## Ca4Al3Si (Pmm2)
ML-r²SCAN results
mean sound speed: 3.87 km/s

## Li₆LaGdB₄O₁₂ (P2₁/c)
ML-r²SCAN results
mean sound speed: 3.80 km/s

## Li₂Al₆Cu₂Ag₅Rh₃ (Amm2)
ML-r²SCAN results
mean sound speed: 2.90 km/s

## GeSi15C16 (Pm)
ML-r2SCAN+rVV10 results
mean sound speed: 7.23 km/s

## Ca8Pd2PtAu (P1)
ML-r²SCAN results
mean sound speed: 2.01 km/s

## ZnSc3Ni8 (R3m)
ML-r²SCAN results
mean sound speed: 3.40 km/s

## Ti₅Si₃Ag (P6₃/mcm)
ML-r²SCAN results
mean sound speed: 4.52 km/s

## Mg₅Pd₂Zn₅ (C2/m)
ML-r²SCAN results
mean sound speed: 2.80 km/s

## La₂YFe₃Si₈TcAu₂ (C2)
ML-r²SCAN results
mean sound speed: 3.46 km/s

## AgV₄Mo (P3̄m1)
ML-r²SCAN results
mean sound speed: 3.08 km/s

## MnTiHfSe4 (Cm)
ML-r²SCAN results
mean sound speed: 2.52 km/s

## Ca₃La₄Mg₂Ga₉Cu₉ (I4̄m2)
ML-r²SCAN results
mean sound speed: 2.56 km/s

## layered trirutile LiNbMoO₆
ML-r²SCAN results
mean sound speed: 4.00 km/s

## Mg₅Ga (Amm2)
ML-r²SCAN results
mean sound speed: 2.96 km/s

## Cs2Fe2Si3B2O13 (P3)
ML-r²SCAN results
mean sound speed: 3.43 km/s

## YFe₂Sb₂ (I4/mmm)
ML-r²SCAN results
mean sound speed: 1.97 km/s